# Estimates from a network trained on simulations for known or invented materials (not calculations)

With ML-r2SCAN+D3, we obtain for amorphous Ga14Ge9Mg6Se71 (remark: a learned potential made the glass) a formation energy per atom (ΔEf) of -0.3 eV atom⁻¹.
With ML-r²SCAN, we obtain for glassy SiScAlOxNy (Si:Sc:Al = 85:10:5, O:N = 77:23) (remark: a learned potential made the glass) a formation energy per atom (ΔEf) of -2.5 eV atom⁻¹.
Calculations on amorphous Te15Sb26Ga14Se45 with ML-r2SCAN+D3 (remark: a learned potential made the glass) yield a formation energy per atom (ΔEf) of -0.3 eV atom⁻¹.
With ML-r²SCAN, we obtain for glassy Si0.8Al0.2O1.9 (remark: a learned potential made the glass) a formation energy per atom (ΔEf) of -2.9 eV atom⁻¹.
With ML-r2SCAN+D3, we obtain for amorphous Ge42Si20Se38 (remark: a learned potential made the glass) a formation energy per atom (ΔEf) of -0.1 eV atom⁻¹.
With ML-r²SCAN, we obtain for glassy Ta0.53Si0.38Sc0.09O2.22 (remark: a learned potential made the glass) a formation energy per atom (ΔEf) of -3.0 eV atom⁻¹.
With ML-r²SCAN, we obtain for glassy Si0.58Mg0.28Al0.14O1.65 (remark: a learned potential made the glass) a formation energy per atom (ΔEf) of -2.9 eV atom⁻¹.
Calculations on glassy Ga0.06As0.24Se0.1S0.6 with ML-r2SCAN+D3 (remark: a learned potential made the glass) yield a formation energy per atom (ΔEf) of -0.1 eV atom⁻¹.
With ML-r2SCAN+D3, we obtain for amorphous Ge22Y16Te62 (remark: a learned potential made the glass) a formation energy per atom (ΔEf) of -0.3 eV atom⁻¹.
Calculations on amorphous Al78Si20Y2 oxide with ML-r²SCAN (remark: a learned potential made the glass) yield a formation energy per atom (ΔEf) of -3.1 eV atom⁻¹.
With ML-r2SCAN+D3, we obtain for glassy Si0.38Te0.31S0.31 (remark: a learned potential made the glass) a formation energy per atom (ΔEf) of -0.3 eV atom⁻¹.
Calculations on amorphous Ge22As15Sb63 with ML-r2SCAN+D3 (remark: a learned potential made the glass) yield a formation energy per atom (ΔEf) of 0.0 eV atom⁻¹.
Calculations on glassy SrSiTaOxNy (Sr:Si:Ta = 61:29:10, O:N = 85:15) with ML-r²SCAN (remark: a learned potential made the glass) yield a formation energy per atom (ΔEf) of -2.9 eV atom⁻¹.
With ML-r2SCAN+D3, we obtain for glassy Si0.29Te0.61Se0.1 (remark: a learned potential made the glass) a formation energy per atom (ΔEf) of 0.0 eV atom⁻¹.
With ML-r2SCAN+D3, we obtain for amorphous Te21Si7Sb10S62 (remark: a learned potential made the glass) a formation energy per atom (ΔEf) of -0.2 eV atom⁻¹.
With ML-r²SCAN, we obtain for glassy HfTaOxNy (Hf:Ta = 53:47, O:N = 61:39) (remark: a learned potential made the glass) a formation energy per atom (ΔEf) of -2.1 eV atom⁻¹.